Values estimated by a neural network (not calculations)

crystal	space group	method	lead of parallel spins over the best other order [meV per magnetic atom]
triclinic Hf9VO20	No. 1	ML-HSE06 hybrid DFT	0
tetragonal V2AuGaTe4	No. 121	ML-r2SCAN+rVV10	-29
tetragonal NiSbWO6	No. 102	ML-r2SCAN meta-GGA	-12
Fe2Ir9Zn	P4/mmm	ML-r2SCAN meta-GGA	-62
monoclinic Ru5Ge2	No. 12	ML-r2SCAN meta-GGA	-2
triclinic BeCrF5	No. 2	ML-r2SCAN+U	-3
rhombohedral Ni3Rh2Pt4Mo2	No. 166	ML-r2SCAN meta-GGA	-1
orthorhombic RbCuCoO2	No. 69	ML-r2SCAN+U	-46
tetragonal Gd2AlPt2	No. 127	ML-r2SCAN meta-GGA	-6
SrCaU2O8	C2/m	ML-r2SCAN meta-GGA	-1
ZrCo4P2	P42/mnm	ML-r2SCAN meta-GGA	10
MnFe2AlO6	P-1	ML-HSE06 hybrid DFT	-150
monoclinic Mg8CdCo2Ge	No. 6	ML-r2SCAN meta-GGA	-22
monoclinic Y6InNiAs2Rh	No. 5	ML-r2SCAN meta-GGA	1
monoclinic CuCrP2O6	No. 5	ML-r2SCAN+rVV10	-8
triclinic Ti3Cr5FeCu4O17	No. 1	ML-r2SCAN+U	-15